Surrogate-model predictions

| compound | method | remark | work of separation [J/m²] |
|---|---|---|---|
| fcc Pt(110) on cubic Ba2MgWO6(100) | ML-estimated r2SCAN+rVV10 | this method failed a lab check: work of separation | 1.8 |
| P21/m HfSe3(001) on Cc Cu2GeS3(010) | ML-estimated r2SCAN+rVV10 | - | 0.4 |
| TiO2(100) (P4_2/mnm) on SiC(110) (F-43m) | ML-estimated r2SCAN+rVV10 | - | 1.6 |
| MAX-phase Ti2GaN(0001) on bcc Na(110) | ML-estimated r2SCAN+rVV10 | - | 1.6 |